A fitted model's guesses for known or invented materials.

La2Pd2Cu6Sb (space group Amm2, No. 38) by ML-r2SCAN meta-GGA => mean atomic volume 17.9 Å³ per atom